Values estimated by a neural network (not first-principles results):

Er8Ge3S16 (space group P2_1) / ML-r²SCAN and HSE06 / maximum piezoelectric strain constant in shear: 23.1 pC/N
TiNbVAl (space group P4mm) / ML-DFT (r2SCAN) / Im ε_inter at ħω = 1.25 eV: 34.5
ordered Sc2Sb0.5P0.5Tl (space group P2/m) / ML-DFT (r2SCAN) / Fermi-level DOS including spin-orbit effects: 0.474 per eV per atom
MnAs(10-10) with a LaRh(010) overlayer / ML-r²SCAN+rVV10 / contact potential difference: -2.11 eV